1. CaAl6V3Zn2Pd5 (Cmmm): ML-r²SCAN heat of formation -0.58 eV per atom
2. CsNaPdTe2(001) surface (#36): ML-r²SCAN surface formation energy 0.25 J/m^2
3. amorphous La58Si29Sr13 oxide: ML-HSE06 (remark: a learned potential made the glass) estimated Eg including tail states 5.24 eV
4. ordered ZnSn0.5Si0.5P2 (#82): ML-r2SCAN+rVV10 heat of formation -0.32 eV per atom
5. Cu3ScGe4 (#123): ML-r²SCAN ħω_p 5.84 eV
6. Si0.63B0.37O0.641N0.783 glass: ML-r2SCAN+rVV10 (remark: a learned potential made the glass) ΔEf -1.72 eV per atom
7. Ca2PtSn2 (#12): ML-r²SCAN estimated energy gap 0.00 eV
8. bilayer TiBr2: ML-r2SCAN+rVV10 (remark: this method failed a lab check) W_sep 0.201 J/m^2
9. hexagonal Tl (10-10)/TiSi2 (010) (Fddd) stack: ML-r2SCAN+rVV10 (remark: this method failed a lab check) ideal work of separation 1.34 J/m^2
10. MgGaAsTe (Pca21): ML-r²SCAN (remark: without LO-TO splitting) highest phonon wavenumber at q = 0 (without LO–TO splitting) 289 cm⁻¹
11. CsSmTe2 (#166): ML-r2SCAN+rVV10 (remark: without LO-TO splitting) highest phonon wavenumber at q = 0 (without LO–TO splitting) 146 cm⁻¹
12. film of Tl (0001) on LaScO3 (001): ML-r2SCAN+rVV10 with HSE06 band edges n-type Schottky barrier 2.41 eV